According to ML-r²SCAN+rVV10, against HSE06's band edges, H_i in PdNa4Te2Cl2 (space group Cmmm, No. 65) has a depth of the deepest CTL from the closest band edge of 0.33 eV. According to ML-r²SCAN, against HSE06's band edges, Na_i in WAl2O6 (space group P-31m, No. 162) has a depth of the deepest CTL from the closest band edge of 0.8 eV. At the ML-r²SCAN, against HSE06's band edges level, Ca_i in RhAlBiYO6 (space group P-1, No. 2) shows a depth of the deepest CTL from the closest band edge of 1.3 eV. At the ML-r²SCAN, against HSE06's band edges level, H_i in Ir2MgS4 (space group Fd-3m, No. 227) shows a depth of the deepest CTL from the closest band edge of 1.1 eV. According to ML-r²SCAN, against HSE06's band edges, B_Ge in Ba5Ge2N6 (space group C2/c, No. 15) has a depth of the deepest CTL from the closest band edge of 0.9 eV. At the ML-r²SCAN, against HSE06's band edges level, P_O in Ba2V2O7 (barium pyrovanadate) (space group P-1, No. 2) shows a depth of the deepest CTL from the closest band edge of 2.2 eV. According to ML-r²SCAN, against HSE06's band edges, Co on Ni's site in RbNi2AlO6 (space group R-3) has a depth of the deepest CTL from the closest band edge of 1.0 eV. According to ML-r²SCAN, against HSE06's band edges, Co_Sn in MgSnO3 (magnesium metastannate) (space group R-3, No. 148) has a depth of the deepest CTL from the closest band edge of 2.1 eV. According to ML-r²SCAN, against HSE06's band edges, Ti_W in UWO6 (space group Amm2, No. 38) has a depth of the deepest CTL from the closest band edge of 1.4 eV. According to ML-r²SCAN, against HSE06's band edges, Cl_i in WMg3O6 (space group R3, No. 146) has a depth of the deepest CTL from the closest band edge of 2.2 eV. At the ML-r²SCAN, against HSE06's band edges level, H_i in Zn5Cd5S6Se4 (space group P-4m2, No. 115) shows a depth of the deepest CTL from the closest band edge of 0.37 eV. At the ML-r²SCAN, against HSE06's band edges level, As_S in Al2Zn2S5 (space group Cc, No. 9) shows a depth of the deepest CTL from the closest band edge of 1.5 eV. At the ML-r²SCAN, against HSE06's band edges level, interstitial Na in CaZn2O3 (space group R3m) shows a depth of the deepest CTL from the closest band edge of 0.27 eV. At the ML-r²SCAN, against HSE06's band edges level, H_i in Mg15GeSe16 (space group I-43m, No. 217) shows a depth of the deepest CTL from the closest band edge of 1.1 eV. According to ML-r²SCAN+rVV10, against HSE06's band edges, Cu_Zn in ZnMg2Te3 (space group C2/m, No. 12) has a depth of the deepest CTL from the closest band edge of 0.8 eV. According to ML-r²SCAN, against HSE06's band edges, interstitial H in HgCdBe2Te4 (space group I-4) has a depth of the deepest CTL from the closest band edge of 0.9 eV. At the ML-r²SCAN, against HSE06's band edges level, Co on Al's site in Al2S3 (space group R-3c) shows a depth of the deepest CTL from the closest band edge of 1.3 eV. According to ML-r²SCAN+rVV10, against HSE06's band edges, interstitial N in Rb2AuTe2 (space group Immm) has a depth of the deepest CTL from the closest band edge of 0.39 eV. According to ML-r²SCAN, against HSE06's band edges, Cr_P in SnBaP2 (space group I-42d, No. 122) has a depth of the deepest CTL from the closest band edge of 0.6 eV. At the ML-r²SCAN+rVV10, against HSE06's band edges level, V_Te in Bi2Ba7KSbTe3 (space group P1, No. 1) shows a depth of the deepest CTL from the closest band edge of 0.6 eV. According to ML-r²SCAN+rVV10, against HSE06's band edges, Cu_Np in NpOI (space group P4/nmm, No. 129) has a depth of the deepest CTL from the closest band edge of 0.8 eV. At the ML-r²SCAN+rVV10, against HSE06's band edges level, H_i in GaInCuAgTe4 (space group I-4, No. 82) shows a depth of the deepest CTL from the closest band edge of 0.43 eV. At the ML-r²SCAN, against HSE06's band edges level, Ni_Si in InNaSi2P4 (space group I-4, No. 82) shows a depth of the deepest CTL from the closest band edge of 0.8 eV. At the ML-r²SCAN+rVV10, against HSE06's band edges level, H_i in Zn2CdHgTe4 (space group I-4, No. 82) shows a depth of the deepest CTL from the closest band edge of 0.41 eV. According to ML-r²SCAN, against HSE06's band edges, Pd on Cu's site in Cu2ZnSiTeSe3 (space group Cm) has a depth of the deepest CTL from the closest band edge of 0.46 eV. At the ML-r²SCAN+rVV10, against HSE06's band edges level, Al_i in Nb2TeSe3I4 (space group P1, No. 1) shows a depth of the deepest CTL from the closest band edge of 0.7 eV. At the ML-r²SCAN, against HSE06's band edges level, Sb_N in GaZn2SbN4 (space group I-4, No. 82) shows a depth of the deepest CTL from the closest band edge of 0.6 eV. At the ML-r²SCAN+rVV10, against HSE06's band edges level, Sn_Al in Al4As2Te2Se (space group Cm, No. 8) shows a depth of the deepest CTL from the closest band edge of 0.6 eV. At the ML-r²SCAN, against HSE06's band edges level, Pt_Mg in MgCa2O3 (space group P-3m1, No. 164) shows a depth of the deepest CTL from the closest band edge of 2.4 eV. According to ML-r²SCAN, against HSE06's band edges, Cr_Cu in Mo4CuAlRb2O16 (space group C2/c, No. 15) has a depth of the deepest CTL from the closest band edge of 1.1 eV. At the ML-r²SCAN, against HSE06's band edges level, H_i in HfO2 (hafnium oxide) (space group P21/c, No. 14) shows a depth of the deepest CTL from the closest band edge of 1.6 eV. According to ML-r²SCAN+rVV10, against HSE06's band edges, H_i in In8AsP7 (space group Pm, No. 6) has a depth of the deepest CTL from the closest band edge of 0.25 eV.